Surrogate-model predictions

At the estimated r²SCAN+rVV10 level, P6₃/mmc AlTi₄N₃(0001) deposited on P2₁/c Ca₃WO₆(001) (remark: this method failed a lab check: work of separation) shows a work of separation of 2.55 J/m².
According to estimated r²SCAN+rVV10, P63/mmc MoSe2(0001) on P63mc CdBr2(0001) [4H polytype] has a work of separation of 0.21 J/m².
At the estimated r²SCAN+rVV10 level, Pm3̄m PrMg(111) deposited on Pm3̄m PbTiO₃(100) (remark: this method failed a lab check: work of separation) shows a work of separation of 2.52 J/m².
According to estimated r²SCAN+rVV10, P4/nmm Ta₂Se(001) deposited on Cmc2₁ HfGeTe₄(010) (remark: this method failed a lab check: work of separation) has a work of separation of 0.25 J/m².
At the estimated r²SCAN+rVV10 level, Fd3̄m LaNi₂(110) deposited on Fm3̄m Rb₂PtCl₆(100) (remark: this method failed a lab check: work of separation) shows a work of separation of 1.46 J/m².
According to estimated r²SCAN+rVV10, Fm3̄m Co(110) deposited on C2/m NbAs₂(001) has a work of separation of 3.41 J/m².
According to estimated r²SCAN+rVV10, Pm-3m LaMg(110) on Fm-3m BaF2(111) (remark: this method failed a lab check: work of separation) has a work of separation of 0.73 J/m².
According to estimated r²SCAN+rVV10, P6₃/mmc Ru(0001) deposited on Pm3̄m KTaO₃(110) (remark: this method failed a lab check: work of separation) has a work of separation of 1.24 J/m².